Ag10Ba40In9Zn6 in R-3m by ML-DFT (r2SCAN) -> predicted band gap 0.00 eV
BeN2Ti(10-10) surface in P3m1 by ML-DFT (r2SCAN) -> IP 5.59 eV
CaF5K3 in I4/mcm by ML-hybrid DFT (HSE06) -> predicted band gap 7.95 eV
a-V0.7Si0.3O1.43N0.61 in contact with InP by ML-r2SCAN with hybrid band edges (remark: a learned potential made the glass; this method failed a lab check) -> CBO (V0.7Si0.3O1.43N0.61 relative to InP) 1.42 eV
film of MgLa on diamond(111) by ML-r2SCAN with HSE06 band edges (remark: this method failed a lab check) -> n-type SBH 4.16 eV
InAlP (In content 25%)–Al0.8125Ga0.1875As0.3125P0.6875 heterointerface, coherently strained to (001)-oriented InP by ML-HSE06 with spin–orbit coupling (remark: this method failed a lab check) -> valence band step from Al0.8125Ga0.1875As0.3125P0.6875 to In0.25Al0.75P -0.15 eV
Ca7LaN3 in P31m by ML-DFT (r2SCAN) -> electron-phonon resistivity at 300 K 20.0 μΩ-cm
I4/mmm MoSi2(001) on top of I-42d SiO2(110) by ML-r2SCAN+rVV10 with HSE06 band edges (remark: this method failed a lab check) -> n-type SBH 3.21 eV
Ia-3 Y2O3(110)/P6_3/mmc LaSeF(10-10) stack by ML-r2SCAN+rVV10 (remark: this method failed a lab check) -> work per unit area to separate the interface into two free surfaces 0.97 J m-2
BaSO4 in Pnma, interstitial O by ML-hybrid DFT (HSE06) (remark: further charges may be stable) -> E(1+/0) - E_VBM 1.35 eV
Mg(CN)2 in P-43m by ML-DFT (r2SCAN) -> ε_elec from r2SCAN 2.14
AlRu8SiTi6 in R-3m by ML-DFT (r2SCAN) -> formation energy per atom -0.87 eV per atom
C12Se29Zr6 in P4/mmm by ML-r2SCAN+rVV10 -> bulk modulus B0 23.9 GPa
Ba3Bi4P10Sn3Y12(10-2) surface in P2_1/m by ML-DFT-PBEsol -> surface formation energy 0.71 J m-2
amorphous Ge–Te–S (23 at.% Ge, 37 at.% Te and 40 at.% S) by ML-r2SCAN+rVV10 (remark: a learned potential made the glass) -> Young modulus 17.6 GPa
amorphous Ga–Ge–As–Te (7 at.% Ga, 14 at.% Ge, 51 at.% As and 28 at.% Te) by an ML model of a learned potential -> ρ 5.03 g/cm3